# Properties predicted by machine learning for known or invented materials (not first-principles results)

With ML-r2SCAN, we obtain for a-Al₂₈.₉Si₁₀.₇O₅₂N₈.₅ (remark: a learned potential made the glass) a formation energy E_f of -2.76 eV atom⁻¹.
Calculations on amorphous Ca-doped SiO₂ (16 cation % Ca) with ML-r2SCAN (remark: a learned potential made the glass) yield a formation energy E_f of -2.98 eV atom⁻¹.
With ML-r2SCAN, we obtain for a-Si-Ta-Y-O (cation ratio Si:Ta:Y = 65:23:12) (remark: a learned potential made the glass) a formation energy E_f of -3.01 eV atom⁻¹.
With ML-r2SCAN, we obtain for a-Si-Ta-Sr-O (cation ratio Si:Ta:Sr = 40:33:27) (remark: a learned potential made the glass) a formation energy E_f of -3.07 eV atom⁻¹.
With ML-r2SCAN, we obtain for amorphous S90Mg10 oxynitride with 27% N (remark: a learned potential made the glass) a formation energy E_f of -1.66 eV atom⁻¹.
With ML-r2SCAN, we obtain for amorphous Er70Mg30 oxide (remark: a learned potential made the glass) a formation energy E_f of -3.02 eV atom⁻¹.
Calculations on amorphous As37Sb13S50 with ML-r²SCAN+D3 (remark: a learned potential made the glass) yield a formation energy E_f of -0.07 eV atom⁻¹.
With ML-r2SCAN, we obtain for a-Ta₁₆.₇Si₁₄.₈O₆₂.₃N₆.₂ (remark: a learned potential made the glass) a formation energy E_f of -2.73 eV atom⁻¹.
With ML-r2SCAN, we obtain for a-Si₃₃.₂La₄.₁O₄₂.₆N₂₀ (remark: a learned potential made the glass) a formation energy E_f of -2.32 eV atom⁻¹.
With ML-r²SCAN+D3, we obtain for amorphous germanium-antimony-selenium (15 at.% Ge, 41 at.% Sb and 44 at.% Se) (remark: a learned potential made the glass) a formation energy E_f of -0.09 eV atom⁻¹.
With ML-r²SCAN+D3, we obtain for amorphous Si12Se88 (remark: a learned potential made the glass) a formation energy E_f of -0.08 eV atom⁻¹.
With ML-r2SCAN, we obtain for amorphous Si85Ti8Se7 oxide (remark: a learned potential made the glass) a formation energy E_f of -2.86 eV atom⁻¹.
Calculations on a-Si₃₀.₄Al₈.₁O₃₈.₈N₂₂.₈ with ML-r2SCAN (remark: a learned potential made the glass) yield a formation energy E_f of -2.16 eV atom⁻¹.
Calculations on amorphous Ge9Sn7Se84 with ML-r²SCAN+D3 (remark: a learned potential made the glass) yield a formation energy E_f of -0.05 eV atom⁻¹.
With ML-r²SCAN+D3, we obtain for amorphous silicon-arsenic-selenium (24 at.% Si, 19 at.% As and 57 at.% Se) (remark: a learned potential made the glass) a formation energy E_f of -0.25 eV atom⁻¹.
Calculations on amorphous aluminum-antimony-tellurium (39 at.% Al, 17 at.% Sb and 44 at.% Te) with ML-r²SCAN+D3 (remark: a learned potential made the glass) yield a formation energy E_f of -0.36 eV atom⁻¹.
Calculations on a-Al-Ba-Si-O (cation ratio Al:Ba:Si = 73:15:12) with ML-r2SCAN (remark: a learned potential made the glass) yield a formation energy E_f of -3.16 eV atom⁻¹.
With ML-r²SCAN+D3, we obtain for amorphous germanium-antimony-sulfur (6 at.% Ge, 27 at.% Sb and 67 at.% S) (remark: a learned potential made the glass) a formation energy E_f of -0.18 eV atom⁻¹.
Calculations on amorphous Se83Sr17 oxide with ML-r2SCAN (remark: a learned potential made the glass) yield a formation energy E_f of -1.69 eV atom⁻¹.
With ML-r2SCAN, we obtain for amorphous Al/Mg/Ti-doped SiO₂ (13 cation % Al, 8 cation % Mg and 3 cation % Ti) (remark: a learned potential made the glass) a formation energy E_f of -2.94 eV atom⁻¹.
With ML-r²SCAN+D3, we obtain for amorphous germanium-tellurium-sulfur (14 at.% Ge, 34 at.% Te and 52 at.% S) (remark: a learned potential made the glass) a formation energy E_f of -0.09 eV atom⁻¹.
With ML-r2SCAN, we obtain for a-Si₁₇.₂La₁₃.₅Y₁₀.₂O₃₇.₂N₂₁.₉ (remark: a learned potential made the glass) a formation energy E_f of -2.68 eV atom⁻¹.
With ML-r2SCAN, we obtain for a-Si₁₈.₅Al₁₄.₉Y₆.₈O₄₀.₇N₁₉.₂ (remark: a learned potential made the glass) a formation energy E_f of -2.49 eV atom⁻¹.
Calculations on amorphous aluminum-germanium-selenium (19 at.% Al, 17 at.% Ge and 64 at.% Se) with ML-r²SCAN+D3 (remark: a learned potential made the glass) yield a formation energy E_f of -0.49 eV atom⁻¹.
Calculations on amorphous gallium-germanium-arsenic-selenium-sulfur (7 at.% Ga, 3 at.% Ge, 24 at.% As, 30 at.% Se and 36 at.% S) with ML-r²SCAN+D3 (remark: a learned potential made the glass) yield a formation energy E_f of -0.14 eV atom⁻¹.
Calculations on amorphous Cu73Si27 oxide with ML-r2SCAN (remark: a learned potential made the glass) yield a formation energy E_f of -2.05 eV atom⁻¹.
With ML-r²SCAN+D3, we obtain for amorphous germanium-arsenic-tellurium-selenium (39 at.% Ge, 11 at.% As, 24 at.% Te and 26 at.% Se) (remark: a learned potential made the glass) a formation energy E_f of -0.01 eV atom⁻¹.
With ML-r²SCAN+D3, we obtain for amorphous germanium-arsenic-sulfur (23 at.% Ge, 22 at.% As and 55 at.% S) (remark: a learned potential made the glass) a formation energy E_f of -0.16 eV atom⁻¹.
With ML-r²SCAN+D3, we obtain for amorphous arsenic-selenium-sulfur (23 at.% As, 40 at.% Se and 37 at.% S) (remark: a learned potential made the glass) a formation energy E_f of 0.03 eV atom⁻¹.
With ML-r2SCAN, we obtain for amorphous Sb72As28 oxynitride with 9% N (remark: a learned potential made the glass) a formation energy E_f of -1.66 eV atom⁻¹.
With ML-r2SCAN, we obtain for a-Al-Ti-Ta-O (cation ratio Al:Ti:Ta = 66:29:5) (remark: a learned potential made the glass) a formation energy E_f of -3.06 eV atom⁻¹.
Calculations on a-Sc-Si-Sr-O (cation ratio Sc:Si:Sr = 48:39:13) with ML-r2SCAN (remark: a learned potential made the glass) yield a formation energy E_f of -3.35 eV atom⁻¹.